Estimated by a model fitted to DFT

When Ce(001) on Al2O3(01−12) (corundum structure) is calculated with ML-estimated r2SCAN+rVV10 (remark: this method failed a lab check: a work of adhesion's change between two substrates), the work of separation is 1.77 J/m². We ran ML-estimated r2SCAN+rVV10 on R-3 NiTiO3(0001) on P41212 TeO2(101) and found that its work of separation is 1.34 J/m². We ran ML-estimated r2SCAN+rVV10 on an Er(0001)/Ni3N(11-21) stack and found that its work of separation is 4.3 J/m². We ran ML-estimated r2SCAN+rVV10 on Zr(0001) on Zr-terminated 211 MAX-structured Zr2SnC(0001) (remark: this method has passed no lab check, and failed one on pairs that react) and found that its work of separation is 3.48 J/m². When Fm-3m NiSi2(111) on I4/mmm WSi2(001) is calculated with ML-estimated r2SCAN+rVV10, the work of separation is 2.65 J/m². We ran ML-estimated r2SCAN+rVV10 on a SrHg(100)/Nb6C5(021) stack and found that its work of separation is 1.9 J/m². When a LaCuO3(10-14)/δ-NbN(100) stack is calculated with ML-estimated r2SCAN+rVV10, the work of separation is 4.66 J/m². When P42/mnm MnF2(100) on Fm-3m AgCl(110) is calculated with ML-estimated r2SCAN+rVV10, the work of separation is 0.39 J/m². When P213 PtAl(100) on P6/mmm HfB2(10-11) is calculated with ML-estimated r2SCAN+rVV10, the work of separation is 3.02 J/m². We ran ML-estimated r2SCAN+rVV10 on a TiAl3(001)/NbB(111) stack and found that its work of separation is 4.2 J/m². We ran ML-estimated r2SCAN+rVV10 on a fcc Co(111)/Na2S(110) stack (remark: this method failed a lab check: work of separation) and found that its work of separation is 1.11 J/m². When Fm-3m ScSb(100) on Pm-3m LaSn3(100) is calculated with ML-estimated r2SCAN+rVV10, the work of separation is 1.11 J/m².